Estimates, from a fitted model

compound | ML-estimated Debye temperature [kelvins]
BiCoTm, 220
Rh₀.₂₅Pt₀.₇₅, 280
Ge12Ir4Pd, 300
Ge₇W₃, 450
TaPPd, 310
Tl₂(FeSi)₃, 300
Nb2Mo2O9, 530
Dy₀.₁₉Zr₀.₈₁In₂, 270
Lu5Pt3P3Au8, 190
P6₃/mmc Li₀.₂₁K₀.₀₉TaS₂, 240
Al₆Ni₆C, 460
ZrCu2Ga, 320
RbPt₂S₂, 140
O2Pd3B, 260
La₂TiCu₂SeO₂, 300
P6/mmm YV₆Bi₆, 230
Pr₃Pb₀.₂₅Ni₁.₃₁Sn₇, 230
Br₃Eu, 150
TaTiBi, 220
AgIO2, 160
Mo0.948Al0.954Si1.087B0.011, 590
LaPt₁.₁₂Si₀.₈₈, 220
HfNbP, 380
NaSbP₂, 240